Machine-learning estimates, not calculations

We ran ML-estimated r2SCAN+rVV10 on ThNiSn (100) on top of TeO₂ (101) and found that its W_sep is 2.47 J/m².
We ran ML-estimated r2SCAN+rVV10 on HoMg (100) on top of PbClF (001) (remark: this method failed a lab check: work of separation) and found that its W_sep is 1.66 J/m².
We ran ML-estimated r2SCAN+rVV10 on P63/mmc Pm(0001) on F-43m CdTe(111)B (remark: this method failed a lab check: work of separation) and found that its W_sep is 1.9 J/m².
We ran ML-estimated r2SCAN+rVV10 on In (101) on top of Ag₂SO₄ (001) (remark: this method failed a lab check: work of separation) and found that its W_sep is 0.88 J/m².
We ran ML-estimated r2SCAN+rVV10 on NiB (110) on top of ilmenite-type CaSnO₃ (101̄4) (remark: this method failed a lab check: work of separation) and found that its W_sep is 1.38 J/m².
We ran ML-estimated r2SCAN+rVV10 on HfRu (110) on top of Pd (100) and found that its W_sep is 5.16 J/m².
We ran ML-estimated r2SCAN+rVV10 on Fm-3m ThN(100) on C2/m Ta2Te3(20-1) and found that its W_sep is 1.3 J/m².
When LuRh₂ (100) on top of ZrRu (100) is calculated with ML-estimated r2SCAN+rVV10, the W_sep is 4.69 J/m².
We ran ML-estimated r2SCAN+rVV10 on P6/mmm LaGa2(10-11) on P63/mmc NbSe2(0001) and found that its W_sep is 1.44 J/m².
We ran ML-estimated r2SCAN+rVV10 on Mg (0001) on top of Tm₂O₂S (0001) (remark: this method failed a lab check: work of separation) and found that its W_sep is 1.31 J/m².
We ran ML-estimated r2SCAN+rVV10 on RuAl (110) on top of Cu₂ZnSiTe₄ (110) (remark: this method failed a lab check: work of separation) and found that its W_sep is 1.35 J/m².
When HfRu (100) on top of ZrS (001) is calculated with ML-estimated r2SCAN+rVV10, the W_sep is 2.42 J/m².
When the Mo₂N (100)–TiAl (101) interface is calculated with ML-estimated r2SCAN+rVV10 (remark: this method has passed no lab check, and failed one on pairs that react), the W_sep is 3.75 J/m².
We ran ML-estimated r2SCAN+rVV10 on P4/mmm PdHg(101) on Pmn21 Cu3AsS4(010) (remark: this method failed a lab check: work of separation) and found that its W_sep is 0.96 J/m².
When NiSb₂ (010) on top of CdCN₂ (011̄2) is calculated with ML-estimated r2SCAN+rVV10 (remark: this method failed a lab check: work of separation), the W_sep is 0.45 J/m².
We ran ML-estimated r2SCAN+rVV10 on Na₂S (111) on top of LaCuOS (102) and found that its W_sep is 0.45 J/m².
When Fm-3m Rb2TeCl6(110) on Fd-3m Ge(110) is calculated with ML-estimated r2SCAN+rVV10, the W_sep is 0.58 J/m².
We ran ML-estimated r2SCAN+rVV10 on Al(001) on La-ended La2SiO5(010) (X1 oxyorthosilicate structure) (remark: this method failed a lab check: a work of adhesion's change between two substrates) and found that its W_sep is 1.08 J/m².
We ran ML-estimated r2SCAN+rVV10 on P212121 Ag2SiO3(001) on P42/mnm MgSb2O6(001) and found that its W_sep is 1.46 J/m².
We ran ML-estimated r2SCAN+rVV10 on HfW₂ (100) on top of PrH₂ (110) and found that its W_sep is 2.69 J/m².
When Im-3m Mo(111) on Pm-3m TmMg(110) is calculated with ML-estimated r2SCAN+rVV10, the W_sep is 3.28 J/m².
We ran ML-estimated r2SCAN+rVV10 on Pnma SrNbO3(101) on C2/m Al2O3(100) (remark: this method failed a lab check: work of separation) and found that its W_sep is 1.81 J/m².
When P63/mmc Hf(0001) on Pm-3n Mo3Ge(100) is calculated with ML-estimated r2SCAN+rVV10, the W_sep is 4.37 J/m².
We ran ML-estimated r2SCAN+rVV10 on TaNi₂ (110) on top of NbP (101) and found that its W_sep is 3.85 J/m².